Estimated by a model fitted to DFT

compound; case; method; remark; +2/+1 level relative to the VBM [eV]
4H-SiC; silicon substituting for carbon next to a vacancy on the silicon site; ML-predicted HSE06; shallow levels aren't counted; 0.34